Rough figures, taken from calculations and perturbed at random.

The metastable (-3/-2) defect level above the top of the valence band obtained with approximate DFT-HSE06 for the vacancy-silicon pair (V_O–Si_Sc) in bixbyite scandium oxide is 5.02 eV.
According to approximate PBE0, the (-2/0) defect level above the top of the valence band for the strontium-strontium pair (Sr_Hf–Sr_Hf) in ordered Hf₀.₅Zr₀.₅O₂ (Pc, an ordered alloy) (remark: the host may rearrange around Sr_Hf–Sr_Hf(0)) equals about 1.59 eV.
Entry for monolayer HfS₂ stacked on monolayer SbI₃ (remark: this method failed a lab check: barrier for holes): approximate r2SCAN+rVV10 with HSE06 band edges VBO (SbI₃ − HfS₂) = about 0.24 eV.
Using approximate DFT-HSE06, we find that the complex binding energy (positive if bound) for Fermi level in the middle of the gap for Te on Si's site next to interstitial Si in diamond cubic Si (Fd-3m) (remark: the host may rearrange around Te_Si–Si_i(0)) is 1.6 eV.
[approximate DFT-HSE06] The metastable (+4/+5) defect level above the top of the valence band for the sulfur-chlorine pair (S_O–Cl_O) in monoclinic gallium oxide (remark: Cl_O–S_O(+5) may not be converged) is about 1.42 eV.
Modelling the hydrogen-phosphorus pair (Hᵢ–P_C) in 4H-silicon carbide with approximate DFT-HSE06, one finds that the complex binding energy (positive if bound) for Fermi level in the middle of the gap is about 1.1 eV.
For a system consisting of the O interstitial at the interface between Ge and the Si(110) substrate (1.59×10¹⁴ per cm²), the approximate DFT-r2SCAN solute segregation energy ΔE_seg referenced to a bulk-like site in Si is 0.0 eV.
We consider Ga- or In-site Mg at the In₀.₂₅Ga₀.₇₅N-on-GaN(0001) interface (2.85×10¹⁴ per cm²), for which the approximate DFT-HSE06 ΔE for solute transfer (bulk GaN → bulk In₀.₂₅Ga₀.₇₅N) is -0.10 eV.
If you need the lowest energy found at a separation of 3.61 Å relative to the nearest-neighbor pair (charge state +2) for the oxygen-carbon pair (O_C–C_Si) in zinc-blende silicon carbide, approximate DFT-r2SCAN gives about 1.54 eV.
For the oxygen-oxygen pair (O_F–O_F) in fluorite calcium fluoride, the approximate DFT-HSE06 complex binding energy (positive if bound) for neutral pair from neutral constituents is 1.48 eV.
Property: solute segregation energy ΔE_seg referenced to a bulk-like site in Ge; system: the Ge/Si(001) heterostructure with an interfacial Ge or Si atom replaced by Bi (1.69×10¹⁴ per cm²); approximate DFT-r2SCAN value: about -0.11 eV.
When migration of the In_Ga–V_Ga pair in zinc-blende gallium antimonide (q = -3) is treated with approximate DFT-HSE06, the E_mig for 3D diffusion is 1.70 eV.
The approximate DFT-r2SCAN data give the grain boundary segregation energy for the lowest-energy site for calcium in ruthenium at 600 K as about -1.8 eV.
At the approximate r2SCAN+rVV10 with HSE06 band edges level, the VBO (HfNBr − InSe) for monolayer InSe stacked on monolayer HfNBr (remark: this method failed a lab check: barrier for holes) is -0.48 eV.
Entry for Cu as an interstitial at the interface of Al0.25Ga0.75As on GaAs(001) (1.56×10¹⁴ per cm²): approximate DFT-r2SCAN interfacial segregation energy relative to bulk GaAs = -0.17 eV.
The approximate DFT-r2SCAN value of the migration energy in the (0 0 1) plane for Si migration by the vacancy mechanism in YOF (R-3m, rhombohedral, on Y's site, paired with a vacancy of Y, charge -2) is 2.97 eV.
According to approximate DFT-r2SCAN, the (0/+2) defect level above the top of the valence band for the sulfur-oxygen pair (S_N–O_N) in wurtzite aluminum nitride (P6₃mc) equals about 4.0 eV.
